AgBiSe2 (silver bismuth selenide) (No. 157) by ML-DFT (r2SCAN) → formation energy -0.30 eV/atom
Rh(001) on La2SiO5(100) (X1 oxyorthosilicate structure) by ML-r2SCAN+rVV10 with HSE06 band edges → electron barrier 3.08 eV
Al0.25Ga0.75As0.625P0.375/Hg0.5625Zn0.4375S on InP(001) by ML-HSE06 + spin-orbit coupling (remark: this method failed a lab check) → electron barrier from the first layer into the second -0.88 eV
amorphous Ga0.54Ta0.27La0.19Ox by an ML model of a learned potential → density 5.77 g/cm³
GaAs0.0625Sb0.9375/AlAs0.125Sb0.875 on AlP0.1875Sb0.8125(001) by ML-HSE06 + spin-orbit coupling (remark: this method failed a lab check) → electron barrier from the first layer into the second 0.33 eV
O19H13N3 (No. 2) by ML-r2SCAN+rVV10 → hole mass 36 m_e
NbZr6Y5N12 (No. 194) by ML-DFT (r2SCAN) → mean linear thermal expansion at 300 K 6.9 ppm/K
CuY2CsS4 (No. 63) by ML-hybrid DFT (HSE06) → formation energy -1.86 eV/atom
SnRhCe (No. 51) by ML-DFT (r2SCAN) → formation energy -0.89 eV/atom
ZnTiN2 (I-42d), neutral N vacancy, N-rich by ML-DFT (r2SCAN) → formation energy 3.62 eV
AlScBa3O6 (No. 167) by ML-DFT (r2SCAN) → hole mass 3.15 m_e
Hg2Zn3Mg4Li3 (No. 187), point defect V_Li^0, Li-rich by ML-DFT (r2SCAN) → formation energy 0.79 eV